Approximate values: calculated results with some random noise added.

Note on a nearest-neighbor B(Si)–C(O) pair in α-quartz silicon dioxide (remark: B_Si–C_O(+3) may not be converged; the host may rearrange around B_Si–C_O(+3)): metastable charge-state transition level (+3/+2) referenced to the VBM with approximate r2SCAN is 1.34 eV.
With the approximate r2SCAN functional, the highest solute-jump saddle-point energy Esp for diffusion of the Mg(In)-V(In) complex in indium sesquioxide (No. 206, bixbyite, q = -4) (remark: The guest and the vacancy have formal charges of one sign, so they may repel, and be kept together only by the definition) works out to about 1.27 eV.
Property: metastable charge-state transition level (+1/0) referenced to the VBM; system: a nearest-neighbor Al(Zn)–V(Zn) pair in IGZO (No. 10, an ordered alloy); approximate HSE06 value: 0.8 eV.
Modelling In0.8125Al0.1875P/InAs0.4375P0.5625 on InP(110) with approximate HSE06 + spin-orbit coupling, one finds that the CBO (InAs0.4375P0.5625 − In0.8125Al0.1875P) is -0.3 eV.
Turning to interstitial N diffusion in magnesia (No. 225, rock-salt, q = -1), the approximate r2SCAN migration barrier in all three dimensions amounts to 0.86 eV.
The approximate r²SCAN+rVV10 with HSE06 band edges VBO (Bi2Te2Se − InAs) for rhombohedral Bi2Te2Se (0001) on cubic InAs (111)A is -0.57 eV.
Q: What is the approximate HSE06 dopant energy at the interface relative to that in bulk Si0.5Ge0.5 for Bi_Ge or Bi_Si at the Si0.5Ge0.5/Si(111) interface (1.95×10¹⁴ per cm²) (remark: the alloy is an ordered stand-in)? A: -0.06 eV.
The Eb (positive means attraction) for neutral pair from neutral constituents for a nearest-neighbor S(O)–O(i) pair in baddeleyite-type hafnium dioxide (remark: S_O–O_i(0) has rearranged away from the named sites), according to approximate HSE06, is about 2.31 eV.
Approximate r2SCAN predicts the migration barrier in all three dimensions for interstitial Zn diffusion in scandium(III) oxide (No. 206, bixbyite, q = +2) to be 0.5 eV.
Note that the approximate HSE06 charge-state transition level (+1/0) under the CBM for a nearest-neighbor Al(Si)–Y(Zr) pair in zircon (ZrSiO4) (remark: the host may rearrange around Al_Si–Y_Zr(+1)) is about 6.29 eV.
The approximate PBE0 number for the charge-state transition level (+4/+3) referenced to the VBM of a C(O) center in polar orthorhombic hafnium dioxide (No. 29) (remark: the host may rearrange around C_O(+4)) is about 2.96 eV.
The approximate r2SCAN data give the unrelaxed work of adhesion for the a-HfO2–crystalline HfTaN2 interface, interfacial oxygen 4.5 nm⁻² (remark: a learned potential made the glass) as 5.6 J/m2.
